Crystal  Space group  Functional  Result
monoclinic Sr3Nb2O8  C2/c, #15  ML-DFT-r2SCAN  V/N 15.4 Å^3/atom
orthorhombic Mg2BN2F  Pnma, #62  ML-r²SCAN with spin–orbit coupling  conduction-band spin-splitting coefficient α 0.0000 eV Å